# Machine-learning estimates for materials that may not exist (not calculations)

Q: What does ML-r²SCAN+rVV10 give for orthorhombic CsCuO(100) on a tetragonal silver indium sulfide (101) substrate (remark: this method failed a lab check)?
A: The W_sep is 0.8 J/m2.

Task: estimate the ML-DFT (r2SCAN) result for orthorhombic Cr14IO12S7V (No. 56).
Answer: effective mass of holes 10 m_0